Estimated by a model fitted to DFT

- monoclinic HfO2, Na on Hf's site next to interstitial K: estimated HSE06 binding energy (positive if they attract) (Na_Hf(-1) + K_i(+1) → Na_Hf–K_i(0)) 1.04 eV
- 4H-SiC, Al on C's site next to Ge on Si's site: ML-estimated HSE06 binding energy (positive if they attract) (Al_C(-1) + Ge_Si(0) → Al_C–Ge_Si(-1)) -0.02 eV
- ZrO2 (P42/nmc), iron hopping via vacancies, tetragonal, on Zr's site, paired with a vacancy of Zr, charge 0: surrogate r2SCAN diffusion barrier 3.1 eV
- α-quartz SiO2, P on Si's site next to interstitial Cu: estimated HSE06 (remark: shallow levels aren't counted) +2/0 thermodynamic level (from VBM) 3.85 eV